{"compound": "amorphous SiO2/HfO2 with an oxide layer of 75% Lu and 25% Mg", "method": "ML-r2SCAN", "remark": "a learned potential made the glass; this method failed a lab check; the HfO2 is largely crystalline", "threshold shift [V]": -0.26}